Neural-network predictions for materials that may not exist (not first-principles results).

Compound, Symmetry, Functional, E_coh with spin-orbit coupling [eV atom⁻¹]
Sn₃(P₂N₇)₂, P-1, ML-r2SCAN+rVV10, 4.60
PbLuIO₆, P-1, ML-r2SCAN meta-GGA, 4.11
CoRh4Ir5, P4/mmm, ML-r2SCAN meta-GGA, 5.77
CrNi₅Rh₆, Immm, ML-r2SCAN meta-GGA, 4.82